Rough figures, taken from calculations and perturbed at random

approximate hybrid DFT (HSE06) predicts that Ge on Si's site next to Sn on Si's site in alpha-quartz SiO2 (P3221) (remark: the host may rearrange around Ge_Si–Sn_Si(-2); a lower state of Ge_Si–Sn_Si(-2) may be missing) has a charge-state transition level (-1/-2) referenced to the VBM of 5.91 eV. approximate hybrid DFT (HSE06) gives germanium substituting for aluminum adjacent to lanthanum substituting for aluminum (Ge_Al–La_Al) in alpha-alumina an association energy (neutral pair from neutral constituents, > 0 is attractive) of -0.14 eV. approximate hybrid DFT (HSE06) predicts that substitutional carbon adjacent to substitutional antimony (C_Si–Sb_Si) in diamond cubic silicon has an association energy ((C_Si–Sb_Si)^× formed from C_Si^× + Sb_Si^• + e⁻, > 0 is attractive) of 0.15 eV. approximate hybrid DFT (HSE06) gives S on O's site next to interstitial Cu in monoclinic HfO2 (P21/c) (remark: S_O–Cu_i(+6) may not be converged; a level of S_O–Cu_i may be missing) an association energy ((S_O–Cu_i)^•••••• formed from S_O^•••• + Cu_i^••, > 0 is attractive) of -1.19 eV. approximate hybrid DFT (HSE06) predicts that Zn migration by the vacancy mechanism in GaN (P63mc) (wurtzite, on Ga's site, paired with a vacancy of Ga, charge -4) (remark: The guest and the vacancy have formal charges of one sign, so they may repel, and be kept together only by the definition) has a (0 0 1) in-plane migration barrier of 2.27 eV. approximate DFT (r2SCAN) gives hafnium interstitial migration in 4H-silicon carbide (P63mc) (q=+4) a (0 0 1) in-plane migration barrier of 1.81 eV. approximate hybrid DFT (HSE06) gives scandium substituting for hafnium adjacent to titanium substituting for hafnium (Sc_Hf–Ti_Hf) in HfZrO4 (HZO) (Pc) (an ordered alloy) (remark: the host may rearrange around Sc_Hf–Ti_Hf(+1); the host may rearrange around Sc_Hf–Ti_Hf(+2)) a charge-state transition level (+2/+1) referenced to the VBM of 0.51 eV. approximate DFT (r2SCAN) gives Zn migration by the interstitial mechanism in La2O3 (P-3m1) (hexagonal, charge +2) (remark: The lowest form's or the saddle's largest moves, in the smaller cell and then in HSE06, add up to over 0.8 Å, so HSE06's value is less sure) a (0 0 1) in-plane migration barrier of 0.17 eV.